These calculated values have been blurred a little, so none is exact.

Applied to an Ir(111) coating on lithium niobate-type LiTaO$_3$(11$\bar{2}$0) (remark: this method failed a lab check: a work of adhesion's change between two substrates), approximate r2SCAN+rVV10 gives the work of separation as 1.41 J/m².
Density functional theory with approximate r2SCAN+rVV10 puts the work of separation for orthorhombic PdGe(111)/tetragonal MoSi$_2$(001) at about 2.93 J/m².
If you need the work of separation for bilayer NaW2O2Br6, approximate r2SCAN+rVV10 gives about 0.24 J/m².
In the case of cubic NbN(100)/cubic TaC(100), the work of separation from approximate r2SCAN+rVV10 is 3.64 J/m².
The approximate r2SCAN+rVV10 prediction for the work of separation of Pb(001) on HfO2(111) (baddeleyite structure) (remark: this method failed a lab check: a work of adhesion's change between two substrates) is about 0.3 J/m².
Density functional theory with approximate r2SCAN+rVV10 puts the work of separation for tetragonal IrO$_2$(110)/cubic Ta(100) at 5.97 J/m².
If approximate r2SCAN+rVV10 is used for tetragonal Cu$_2$ZnGeTe$_4$(100)/cubic SrF$_2$(110), the resulting work of separation is about 0.1 J/m².
With the approximate r2SCAN+rVV10 functional, the work of separation for tetragonal MnPd(001)/orthorhombic BaMgF$_4$(010) (remark: this method failed a lab check: work of separation) works out to 0.4 J/m².
[approximate r2SCAN+rVV10] The work of separation for cubic Ca(111)/hexagonal Ti$_3$Al(0001) is about 2.3 J/m².
With approximate r2SCAN+rVV10, the work of separation for an Ag(001) coating on CrB-type NbB(010) is 2.7 J/m².
For rhombohedral PdCoO$_2$(0001)/monoclinic CoGe(100), approximate r2SCAN+rVV10 gives the work of separation as about 4.17 J/m².
In approximate r2SCAN+rVV10, the work of separation associated with tetragonal AgInS$_2$(101)/hexagonal Ca$_5$P$_3$O$_{12}$F(11$\bar{2}$0) is about 0.7 J/m².
The value we adopt for the approximate r2SCAN+rVV10 work of separation of tetragonal CrO$_2$(110)/tetragonal CuGaSe$_2$(101) (remark: this method failed a lab check: work of separation) is 1.2 J/m².
Going by approximate r2SCAN+rVV10, the work of separation for cubic LaPd$_3$(111)/hexagonal Pt$_2$Ge(11$\bar{2}$1) should be about 2.25 J/m².
